* rhombohedral Sb2TeSe2(0001) on hexagonal technetium(0001): ML-r2SCAN+rVV10 (remark: this method failed a lab check) interfacial work of separation 1.65 J/m^2
* Cmcm TlI(001) on P63mc CdS(11-20): ML-r2SCAN+rVV10 (remark: this method failed a lab check) interfacial work of separation 0.41 J/m^2